Calculated results with some random noise added

## HfO2 (Pca21), Si_Hf-V_O pair
approximate HSE06 results
equilibrium binding energy at mid-gap: 1.52 eV